Predictions of a model fitted to DFT for real and hypothetical materials (not calculations).

Calculations on a ZnWO$_{4}$(111)/LaCuOSe(102) heterostructure with ML-r2SCAN+rVV10 with HSE06 band edges yield a band offset VBM(ZnWO$_{4}$) − VBM(LaCuOSe) of -3.2 eV.
Calculations on P4mm PbTiO3(100) on Pnma SrV2O6(001) with ML-r2SCAN+rVV10 with HSE06 band edges yield a band offset VBM(PbTiO$_{3}$) − VBM(SrV$_{2}$O$_{6}$) of 1.7 eV.
Calculations on R-3c Al2O3(0001) on R3c Ag3AsSe3(11-20) with ML-r2SCAN+rVV10 with HSE06 band edges yield a band offset VBM(Al$_{2}$O$_{3}$) − VBM(Ag$_{3}$AsSe$_{3}$) of -2.6 eV.
With ML-r2SCAN+rVV10 with HSE06 band edges, we obtain for an Y$_{2}$SiO$_{5}$(11-1)/SrGd$_{2}$O$_{4}$(001) heterostructure (remark: 4f levels left out) a band offset VBM(Y$_{2}$SiO$_{5}$) − VBM(SrGd$_{2}$O$_{4}$) of -0.8 eV.
With ML-r2SCAN+rVV10 with HSE06 band edges, we obtain for a RbBr(100)/hexagonal CdSe(10-10) heterostructure a band offset VBM(RbBr) − VBM(CdSe) of -1.5 eV.
With ML-r2SCAN+rVV10 with HSE06 band edges, we obtain for a SrBi$_{2}$Ta$_{2}$O$_{9}$(110)/tetragonal BaTiO$_{3}$(100) heterostructure a band offset VBM(SrBi$_{2}$Ta$_{2}$O$_{9}$) − VBM(BaTiO$_{3}$) of 0.0 eV.
Calculations on a LiAlGe(110)/Ba$_{3}$P$_{4}$(110) heterostructure with ML-r2SCAN+rVV10 with HSE06 band edges yield a band offset VBM(LiAlGe) − VBM(Ba$_{3}$P$_{4}$) of 0.8 eV.
With ML-r2SCAN+rVV10 with HSE06 band edges, we obtain for I-42d AgInSe2(101) on Fd-3m Bi2Sn2O7(110) a band offset VBM(AgInSe$_{2}$) − VBM(Bi$_{2}$Sn$_{2}$O$_{7}$) of 1.8 eV.
Calculations on a Ba$_{3}$MgNb$_{2}$O$_{9}$(0001)/BaMoO$_{4}$(101) heterostructure with ML-r2SCAN+rVV10 with HSE06 band edges yield a band offset VBM(Ba$_{3}$MgNb$_{2}$O$_{9}$) − VBM(BaMoO$_{4}$) of 1.5 eV.
Calculations on a BaGeF$_{6}$(11-20)/ZnP$_{2}$(001) heterostructure with ML-r2SCAN+rVV10 with HSE06 band edges yield a band offset VBM(BaGeF$_{6}$) − VBM(ZnP$_{2}$) of -5.7 eV.
Calculations on a SrZnO$_{2}$(001)/Sr$_{2}$NBr(0001) heterostructure with ML-r2SCAN+rVV10 with HSE06 band edges yield a band offset VBM(SrZnO$_{2}$) − VBM(Sr$_{2}$NBr) of -1.3 eV.
Calculations on P6322 CaTa4O11(10-12) on Cmcm BaZnOSe(010) with ML-r2SCAN+rVV10 with HSE06 band edges yield a band offset VBM(CaTa$_{4}$O$_{11}$) − VBM(BaZnOSe) of -1.9 eV.
With ML-r2SCAN+rVV10 with HSE06 band edges, we obtain for a Sc$_{2}$O$_{2}$S(0001)/Pb$_{3}$O$_{4}$(110) heterostructure a band offset VBM(Sc$_{2}$O$_{2}$S) − VBM(Pb$_{3}$O$_{4}$) of 0.3 eV.
With ML-r2SCAN+rVV10 with HSE06 band edges, we obtain for a ZnWO$_{4}$(010)/BiO$_{2}$(11-1) heterostructure a band offset VBM(ZnWO$_{4}$) − VBM(BiO$_{2}$) of -0.4 eV.
With ML-r2SCAN+rVV10 with HSE06 band edges, we obtain for a KNbO$_{3}$(010)/Li$_{3}$TaO$_{4}$(001) heterostructure a band offset VBM(KNbO$_{3}$) − VBM(Li$_{3}$TaO$_{4}$) of -0.4 eV.
With ML-r2SCAN+rVV10 with HSE06 band edges, we obtain for a BP(110)/Cu$_{2}$SiSe$_{3}$(010) heterostructure a band offset VBM(BP) − VBM(Cu$_{2}$SiSe$_{3}$) of -0.1 eV.
With ML-r2SCAN+rVV10 with HSE06 band edges, we obtain for P-3m1 BaMg2Sb2(0001) on I-42d ZnCN2(110) a band offset VBM(BaMg$_{2}$Sb$_{2}$) − VBM(ZnCN$_{2}$) of 2.5 eV.
Calculations on Fm-3m SrO(100) on P-3m1 ZrS2(0001) with ML-r2SCAN+rVV10 with HSE06 band edges yield a band offset VBM(SrO) − VBM(ZrS$_{2}$) of 0.6 eV.
Calculations on a NaF(100)/MnTiO$_{3}$(01-12) heterostructure with ML-r2SCAN+rVV10 with HSE06 band edges yield a band offset VBM(NaF) − VBM(MnTiO$_{3}$) of -4.4 eV.
With ML-r2SCAN+rVV10 with HSE06 band edges, we obtain for a KDyS$_{2}$(0001)/CaMg$_{2}$Bi$_{2}$(0001) heterostructure (remark: 4f levels left out) a band offset VBM(KDyS$_{2}$) − VBM(CaMg$_{2}$Bi$_{2}$) of -0.5 eV.
With ML-r2SCAN+rVV10 with HSE06 band edges, we obtain for an AgAlSe$_{2}$(101)/Cs$_{2}$HgO$_{2}$(110) heterostructure a band offset VBM(AgAlSe$_{2}$) − VBM(Cs$_{2}$HgO$_{2}$) of 0.7 eV.
Calculations on a ThOTe(001)/CaH$_{2}$(001) heterostructure with ML-r2SCAN+rVV10 with HSE06 band edges yield a band offset VBM(ThOTe) − VBM(CaH$_{2}$) of 0.0 eV.
With ML-r2SCAN+rVV10 with HSE06 band edges, we obtain for an InGaP$_{2}$(112) [zincblende (110)]/ZnGa$_{2}$S$_{4}$(100) heterostructure a band offset VBM(InGaP$_{2}$) − VBM(ZnGa$_{2}$S$_{4}$) of 1.5 eV.
Calculations on an InBO$_{3}$(10-14)/KN$_{3}$(001) heterostructure with ML-r2SCAN+rVV10 with HSE06 band edges yield a band offset VBM(InBO$_{3}$) − VBM(KN$_{3}$) of -1.2 eV.
With ML-r2SCAN+rVV10 with HSE06 band edges, we obtain for a BaAu$_{2}$P$_{4}$(011)/LiI(100) heterostructure a band offset VBM(BaAu$_{2}$P$_{4}$) − VBM(LiI) of 1.5 eV.
Calculations on a BaCl$_{2}$(101)/orthorhombic PtS(100) heterostructure with ML-r2SCAN+rVV10 with HSE06 band edges yield a band offset VBM(BaCl$_{2}$) − VBM(PtS) of -2.7 eV.
Calculations on Pnma Ca3AsN(100) on F-43m ZnSe(110) with ML-r2SCAN+rVV10 with HSE06 band edges yield a band offset VBM(Ca$_{3}$AsN) − VBM(ZnSe) of 1.3 eV.
Calculations on a GdNbO$_{4}$(010)/Sr$_{2}$Ge(100) heterostructure with ML-r2SCAN+rVV10 with HSE06 band edges (remark: 4f levels left out) yield a band offset VBM(GdNbO$_{4}$) − VBM(Sr$_{2}$Ge) of -4.8 eV.
With ML-r2SCAN+rVV10 with HSE06 band edges, we obtain for an AcCl$_{3}$(10-11)/cubic Sn(100) heterostructure a band offset VBM(AcCl$_{3}$) − VBM(Sn) of -4.1 eV.
With ML-r2SCAN+rVV10 with HSE06 band edges, we obtain for a zinc-blende BN(110)/NdSe$_{2}$(100) heterostructure (remark: 4f levels left out) a band offset VBM(BN) − VBM(NdSe$_{2}$) of -2.3 eV.
With ML-r2SCAN+rVV10 with HSE06 band edges, we obtain for a NaBr(100)/Pd$_{3}$P$_{2}$S$_{8}$(0001) heterostructure a band offset VBM(NaBr) − VBM(Pd$_{3}$P$_{2}$S$_{8}$) of 0.3 eV.
With ML-r2SCAN+rVV10 with HSE06 band edges, we obtain for a PrAlO$_{3}$(0001)/Ba$_{3}$Nb$_{2}$O$_{8}$(01-12) heterostructure (remark: 4f levels left out) a band offset VBM(PrAlO$_{3}$) − VBM(Ba$_{3}$Nb$_{2}$O$_{8}$) of 0.1 eV.